According to ML-r2SCAN+rVV10 with HSE06 band edges, the cubic TmMg(100)/hexagonal CdSe(0001)A interface, fit 2 (remark: this method failed a lab check; 4f levels left out) has a Schottky barrier Φ_n of -0.28 eV. At the ML-r2SCAN+rVV10 with HSE06 band edges level, Pmmn TaNi3(100) on P42/nmc ZrO2(101) (remark: this method failed a lab check) shows a Schottky barrier Φ_n of 1.69 eV. At the ML-r2SCAN+rVV10 with HSE06 band edges level, the tetragonal ZrH2(101)/orthorhombic MgSiN2(100) interface (remark: this method failed a lab check) shows a Schottky barrier Φ_n of 2.79 eV. At the ML-r2SCAN+rVV10 with HSE06 band edges level, the orthorhombic Cr3C2(100)/trigonal Te(10-10) interface (remark: this method failed a lab check) shows a Schottky barrier Φ_n of 0.27 eV. According to ML-r2SCAN+rVV10 with HSE06 band edges, the L12 ScRh3(110)/orthorhombic ZnGeN2(010) interface (remark: this method failed a lab check) has a Schottky barrier Φ_n of 1.31 eV. According to ML-r2SCAN+rVV10 with HSE06 band edges, P-3m1 PtSe2(0001) on P-3m1 CaMg2As2(0001), fit 3 (remark: this method failed a lab check) has a Schottky barrier Φ_n of 1.81 eV. At the ML-r2SCAN+rVV10 with HSE06 band edges level, the cubic Ca(110)/hexagonal AlN(10-10) interface (remark: this method failed a lab check) shows a Schottky barrier Φ_n of 2.44 eV. According to ML-r2SCAN+rVV10 with HSE06 band edges, the tetragonal TiAlN2(001) [rock salt (100)]/triclinic In4Sn3O12(001) interface (remark: this method failed a lab check) has a Schottky barrier Φ_n of -0.69 eV. At the ML-r2SCAN+rVV10 with HSE06 band edges level, the 3C-Ag(100)/cuprite Cu2O(110) interface (remark: this method failed a lab check) shows a Schottky barrier Φ_n of 0.97 eV. At the ML-r2SCAN+rVV10 with HSE06 band edges level, Cmcm NbB(010) on P4/ncc Sr3SiO5(101) (remark: this method failed a lab check) shows a Schottky barrier Φ_n of 1.57 eV. At the ML-r2SCAN+rVV10 with HSE06 band edges level, the orthorhombic Mo2C(010)/orthorhombic MgB7(010) interface (remark: this method failed a lab check) shows a Schottky barrier Φ_n of 0.98 eV. According to ML-r2SCAN+rVV10 with HSE06 band edges, the bct In(001)/monoclinic HfSe3(001) interface (remark: this method failed a lab check) has a Schottky barrier Φ_n of 0.25 eV.